The ML-estimated C11 exhibited by Mn2.43Fe0.47Ca0.12Al1.78In0.2Si3O12 is 285 gigapascals.